Surrogate-model predictions

## Ta2AlC(0001) (P63/mmc) grown on TiTe2(0001) (P-3m1)
surrogate r²SCAN+rVV10 results
interface separation energy: 1.91 J/m2

## Pnma CoB(210) on Pm-3m NdCd(110)
surrogate r²SCAN+rVV10 results
interface separation energy: 3.09 J/m2